Estimates from a network trained on simulations for materials that may not exist (not calculations)

the crystalline Re–HfSiO4 interface was studied in ML-DFT-r2SCAN (remark: a learned potential made the glass; this method failed a lab check), where its metal gate effective work function equals 4.65 eV.
the crystalline Hf3TaN4–Al2O3 interface was studied in ML-DFT-r2SCAN (remark: a learned potential made the glass; this method failed a lab check), where its metal gate effective work function equals 4.93 eV.
the TaHf–SiO2 interface was studied in ML-DFT-r2SCAN (remark: a learned potential made the glass; this method failed a lab check), where its metal gate effective work function equals 3.80 eV.
Within ML-DFT-r2SCAN, the crystalline TiRu–Al2O3 interface, with 7 O/nm² at the interface (remark: a learned potential made the glass; this method failed a lab check) is found to have a metal gate effective work function of 4.45 eV.
the crystalline Ru3Pt–HfO2 interface, with 2 O/nm² at the interface was studied in ML-DFT-r2SCAN (remark: a learned potential made the glass; this method failed a lab check), where its metal gate effective work function equals 5.01 eV.
the crystalline Ni3Co–ZrO2 interface was studied in ML-DFT-r2SCAN (remark: a learned potential made the glass; this method failed a lab check), where its metal gate effective work function equals 4.48 eV.
the Pb3Pd–HfO2 interface was studied in ML-DFT-r2SCAN (remark: a learned potential made the glass; this method failed a lab check), where its metal gate effective work function equals 4.17 eV.
Within ML-DFT-r2SCAN, the crystalline NbTaN2–SiO2 interface (remark: a learned potential made the glass; this method failed a lab check) is found to have a metal gate effective work function of 4.73 eV.